Approximate values: calculated results with some random noise added.

The upper bound on the 3D migration barrier for diffusion of the N_O-Vac_O complex in wurtzite beryllia (charge state -1) (remark: At the highest saddle the closed shell isn't the lowest electronic state), according to approximate DFT (r2SCAN), is about 5.43 eV.
What does approximate DFT (r2SCAN) give for the upper bound on the 3D migration barrier of vacancy-mediated vanadium diffusion on the Ti sublattice in C54 titanium disilicide? 4.31 eV.
Based on approximate DFT (r2SCAN), the upper bound on the 3D migration barrier for Mg migration by the vacancy mechanism in AlN (P63mc, wurtzite, on Al's site, paired with a vacancy of Al, charge -4) (remark: The guest and the vacancy have formal charges of one sign, so they may repel, and be kept together only by the definition) is estimated at 2.28 eV.
Approximate DFT (r2SCAN) predicts the upper bound on the 3D migration barrier for Ru interstitial migration in zircon-type hafnium orthosilicate (charge state +2) (remark: At the highest saddle the closed shell isn't the lowest electronic state; If the spin changes on the way, to 2 unpaired electrons, the barrier in r2SCAN could be as low as 1.84 eV; If the spin changes on the way, to 2 unpaired electrons, the barrier in HSE06 could be as low as 1.96 eV) to be 4.1 eV.
Next is diffusion of the As_N-Vac_N complex in β-trisilicon tetranitride (charge state +1), where approximate DFT (r2SCAN) puts the upper bound on the 3D migration barrier at about 5.0 eV.
For diffusion of the Y_Ga-Vac_Ga complex in wurtzite gallium(III) nitride (charge state -3), approximate DFT (r2SCAN) gives the upper bound on the 3D migration barrier as about 2.72 eV.
As for Ca interstitial migration in β-gallia (charge state +2), the upper bound on the 3D migration barrier with approximate DFT (r2SCAN) comes out at about 1.91 eV.
With approximate DFT (r2SCAN), the upper bound on the 3D migration barrier for P migration by the interstitial mechanism in InGaZnO4 (P2/m, ordered crystalline, charge +5) (remark: In r2SCAN a form with the displaced host atom further from the guest, or the host further rearranged, lies up to 0.3 eV below the lowest compact form) is 5.0 eV.
Evaluating the upper bound on the 3D migration barrier for Li interstitial migration in α-quartz germanium oxide (charge state +1) with approximate DFT (r2SCAN) gives 0.90 eV.
The value we adopt for the approximate DFT (r2SCAN) upper bound on the 3D migration barrier of Cu interstitial migration in tetragonal stannous oxide (charge state +1) is about 2.3 eV.
For W interstitial migration in zircon-type hafnium orthosilicate (charge state +6), approximate DFT (r2SCAN) gives the upper bound on the 3D migration barrier as about 2.19 eV.
